Calculated results with some random noise added

1. α-quartz O2Si (P3221), magnesium on the silicon site adjacent to tin on the silicon site (MgSi–SnSi): approximate HSE06 (remark: the host may rearrange around Mg_Si–Sn_Si(0)) transition level ε(0/−) measured from the VBM 2.94 eV
2. α-Al2O3 (R-3c), gallium on the aluminum site adjacent to zinc on the aluminum site (GaAl–ZnAl): approximate HSE06 (remark: some electrons of Ga_Al–Zn_Al(-3) may be the host's own) transition level ε(−/3−) measured from the VBM 7.49 eV